Estimated by a model fitted to DFT

Within surrogate r2SCAN+rVV10, CuPd(110) on InTaO4(−111) (wolframite structure) (remark: this method failed a lab check: a work of adhesion's change between two substrates) is found to have a work of separation W_sep of 1.25 J/m2.
Within surrogate r2SCAN+rVV10, Zr(0001)/SrMnO3(111) (remark: this method failed a lab check: work of separation) is found to have a work of separation W_sep of 4.63 J/m2.
TiSi(001)/hexagonal La(0001) was studied in surrogate r2SCAN+rVV10, where its work of separation W_sep equals 2.69 J/m2.
YZn(100)/CaS(100) was studied in surrogate r2SCAN+rVV10 (remark: this method failed a lab check: work of separation), where its work of separation W_sep equals 0.95 J/m2.
Pm-3m YZn(100) on I41/a SrZnF4(001) was studied in surrogate r2SCAN+rVV10 (remark: this method failed a lab check: work of separation), where its work of separation W_sep equals 1.7 J/m2.
Ti3AlC2(0001)/LaB6(111) was studied in surrogate r2SCAN+rVV10, where its work of separation W_sep equals 3.85 J/m2.
Within surrogate r2SCAN+rVV10, Co2B(101)/TaNi2(001) is found to have a work of separation W_sep of 4.97 J/m2.
Within surrogate r2SCAN+rVV10, I4/mmm MoSi2(110) on Fm-3m Pt(111) is found to have a work of separation W_sep of 4.51 J/m2.
Within surrogate r2SCAN+rVV10, Ta2GaC(0001)/Fe3C(110) is found to have a work of separation W_sep of 4.81 J/m2.
Within surrogate r2SCAN+rVV10, PdHg(110)/XeF3(10-1) (remark: this method failed a lab check: work of separation) is found to have a work of separation W_sep of 1.12 J/m2.
Within surrogate r2SCAN+rVV10, Zr(10-10)/LaSF(001) (remark: this method failed a lab check: work of separation) is found to have a work of separation W_sep of 1.84 J/m2.
SmRh(110)/Pt2Si(101) was studied in surrogate r2SCAN+rVV10, where its work of separation W_sep equals 2.96 J/m2.
NbTe4(110)/Al(100) was studied in surrogate r2SCAN+rVV10, where its work of separation W_sep equals 0.73 J/m2.
K2PtCl6(100)/ZnSe(110) was studied in surrogate r2SCAN+rVV10, where its work of separation W_sep equals 0.17 J/m2.
Within surrogate r2SCAN+rVV10, Mo3Al2C(100)/InNbO4(11-1) (remark: this method failed a lab check: work of separation) is found to have a work of separation W_sep of 2.17 J/m2.
Within surrogate r2SCAN+rVV10, Pd7Se4(110)/CrB(111) is found to have a work of separation W_sep of 2.51 J/m2.
P213 PtAl(100) on R-3m PtCoO2(0001) was studied in surrogate r2SCAN+rVV10, where its work of separation W_sep equals 4.78 J/m2.
Within surrogate r2SCAN+rVV10, Zr5Te6(10-10)/Ti2AlN(0001) is found to have a work of separation W_sep of 2.83 J/m2.
Cs2S3(110)/LiRhO2(0001) was studied in surrogate r2SCAN+rVV10, where its work of separation W_sep equals 0.57 J/m2.
Within surrogate r2SCAN+rVV10, δ-NbN(100)/ZrS(001) is found to have a work of separation W_sep of 1.19 J/m2.
Within surrogate r2SCAN+rVV10, HfB2(0001)/PtTe2(0001) is found to have a work of separation W_sep of 2.42 J/m2.
Within surrogate r2SCAN+rVV10, TiSe(10-10)/trigonal GeO2(10-11) (remark: this method failed a lab check: work of separation) is found to have a work of separation W_sep of 1.46 J/m2.
TiGa3(112)/TiAl3(101) was studied in surrogate r2SCAN+rVV10, where its work of separation W_sep equals 2.96 J/m2.
Fm-3m Pt(110) on Pbam Ca2SnO4(101) was studied in surrogate r2SCAN+rVV10 (remark: this method failed a lab check: work of separation), where its work of separation W_sep equals 1.73 J/m2.